Surrogate-model predictions

crystal, symmetry, case, theory, defect-pair binding energy for Sc_Zr(0) + Ti_Hf(+1) → Sc_Zr–Ti_Hf(+1) [eV]
HfZrO4, Pc, "nearest-neighbor pair of a Ti atom occupying a Hf site and Sc in place of one Zr atom, an ordered alloy", estimated HSE06, 0.21